Learned estimates of DFT results for materials that may not exist (not calculations).

| Compound | Method | Remark | Work of adhesion (capped at twice the metal surface energy) [J m-2] |
|---|---|---|---|
| interface between Zn(0001) and LiF(001) | ML-r²SCAN+rVV10 | this method failed a lab check | 0.297 |
| interface between Sn(100) and ReO$_{3}$(110) | ML-r²SCAN+rVV10 | this method failed a lab check | 0.63 |
| interface between Tl(0001) and AlF$_{3}$(01$\bar{1}$2) | ML-r²SCAN+rVV10 | this method failed a lab check | 0.267 |
| interface between Mg(0001) and AlF$_{3}$(10$\bar{1}$0) | ML-r²SCAN+rVV10 | this method failed a lab check | 0.320 |
| interface between Au(111) and SrO-terminated SrTiO$_{3}$(001) | ML-r²SCAN+rVV10 | this method failed a lab check | 0.77 |
| interface between Cd(0001) and TiSi(110) | ML-r²SCAN+rVV10 | this method failed a lab check | 0.92 |
| interface between Re(0001) and PbF$_{2}$(110) | ML-r²SCAN+rVV10 | this method failed a lab check | 0.78 |
| Al(001) on SiO2(100) (rutile structure) | ML-r²SCAN+rVV10 | this method failed a lab check | 0.233 |
| interface between Tl(0001) and Ti-terminated CaTiO$_{3}$(010) | ML-r²SCAN+rVV10 | this method failed a lab check | 0.59 |
| Re(0001) on Pt-ended PtCoO2(0001) (delafossite structure) | ML-r²SCAN+rVV10 | this method failed a lab check | 5.8 |
| interface between Cd(0001) and ZrC(001) | ML-r²SCAN+rVV10 | this method failed a lab check | 0.94 |
| Ga(010) on GaPO4(01−12) (berlinite structure) | ML-r²SCAN+rVV10 | this method failed a lab check | 0.78 |
| interface between Os(0001) and AlF$_{3}$(01$\bar{1}$2) | ML-r²SCAN+rVV10 | this method failed a lab check | 0.469 |
| interface between AgMg(110) and TiN(110) | ML-r²SCAN+rVV10 | this method failed a lab check | 2.16 |
| interface between Cu(111) and MgAl$_{2}$O$_{4}$(001) | ML-r²SCAN+rVV10 | this method failed a lab check | 0.73 |
| interface between NiAl(110) and AlPO$_{4}$(10$\bar{1}$2) | ML-r²SCAN+rVV10 | this method failed a lab check | 0.488 |
| interface between Rh(111) and Ta$_{2}$C(01$\bar{1}$1) | ML-r²SCAN+rVV10 | this method failed a lab check | 5.0 |
| interface between Ca(111) and Al-terminated Ta$_{2}$AlC(0001) | ML-r²SCAN+rVV10 | this method failed a lab check | 1.13 |
| Re(0001) on CeO2(111) (fluorite structure) | ML-r²SCAN+rVV10 | this method failed a lab check | 2.05 |
| interface between In(101) and Ti-terminated Ti$_{2}$AlC(0001) | ML-r²SCAN+rVV10 | this method failed a lab check | 1.03 |
| interface between Ni(001) and TaN-terminated Ta$_{2}$N(10$\bar{1}$1) | ML-r²SCAN+rVV10 | this method failed a lab check | 3.56 |
| Ag(111) on YTaO4(010) (M′-fergusonite structure) | ML-r²SCAN+rVV10 | this method failed a lab check | 0.54 |
| interface between In(101) and LaOCl(001) | ML-r²SCAN+rVV10 | this method failed a lab check | 0.274 |
| interface between Ru(0001) and NbB(111) | ML-r²SCAN+rVV10 | this method failed a lab check | 5.1 |